# Neural-network predictions for possibly hypothetical materials (not calculations)

We ran ML-r2SCAN on Sn3Ni2 [P4/mmm] and found that its ρλ product along the best axis is 11.4 ×10⁻¹⁶ Ω m². When P16H13Zn [P-1] is calculated with ML-r²SCAN+rVV10 shifted to the HSE06 gap, the optical absorption edge at 10 μm⁻¹ (direct transitions only) is 3.37 eV.